Estimated by a model fitted to DFT

Q: What does ML-estimated HSE06 give for the complex formed by a Sc-on-La substitution and a Hf-on-La substitution (Sc$_\text{La}$–Hf$_\text{La}$) in rhombohedral LaAlO$_3$?
A: The E$_{bind}$ (neutral defects, positive if bound) is 0.11 eV.

Q: What does estimated HSE06 give for the complex formed by a Ta-on-Hf substitution and a Fe-on-Hf substitution (Ta$_\text{Hf}$–Fe$_\text{Hf}$) in HfO$_2$ (#29) (remark: shallow levels aren't counted)?
A: The (-/2-) double acceptor level below the conduction band is 1.06 eV.

Task: estimate the estimated HSE06 result for the complex formed by a Ta-on-Ge substitution and a N-on-O substitution (Ta$_\text{Ge}$–N$_\text{O}$) in α-quartz GeO$_2$ (#152).
Answer: E$_{bind}$ (neutral defects, positive if bound) 2.85 eV

Q: What does surrogate HSE06 give for the complex formed by a Sc-on-Y substitution and a C-on-O substitution (Sc$_\text{Y}$–C$_\text{O}$) in C-type Y$_2$O$_3$ (remark: shallow levels aren't counted)?
A: The (6+/4+) transition level above the valence band is 2.15 eV.